## Na2MnGaPO6 [P-1]
ML-r2SCAN results
electron effective mass m*: 0.50 m_0

## sodium palladium bromide Na2PdBr4 [P4/mmm, No. 123]
ML-r2SCAN+rVV10 results
electron effective mass m*: 0.71 m_0

## Cs3Na2GaMo4O16 [P21, No. 4]
ML-r2SCAN results
electron effective mass m*: 14.7 m_0

## C22H18Br2N2O8 [C2/m, No. 12]
ML-r2SCAN+rVV10 results
electron effective mass m*: 5.7 m_0

## strontium copper nickel oxide Sr6CuNi4O15 [C2, No. 5]
ML-r2SCAN results
electron effective mass m*: 10.5 m_0

## Y2V2O7 [C2]
ML-r2SCAN+U results
electron effective mass m*: 4.4 m_0

## cesium lithium titanium fluoride Cs2LiTiF6 [C2/m, No. 12]
ML-r2SCAN+U results
electron effective mass m*: 34 m_0

## C18H10Hf2N2O4 [P21/c]
ML-r2SCAN+rVV10 results
electron effective mass m*: 4.7 m_0

## cesium iron mercury bromide CsFeHgBr6 [P-31c, No. 163]
ML-r2SCAN+rVV10 results
electron effective mass m*: 19.4 m_0

## C8H4ClCu2OTl [P21/c, No. 14]
ML-r2SCAN+rVV10 results
electron effective mass m*: 2.36 m_0

## C3H10CaCl2N2O4 [P-1, No. 2]
ML-r2SCAN+rVV10 results
electron effective mass m*: 6.0 m_0

## NaMgScF6 [P-1]
ML-r2SCAN results
electron effective mass m*: 23.1 m_0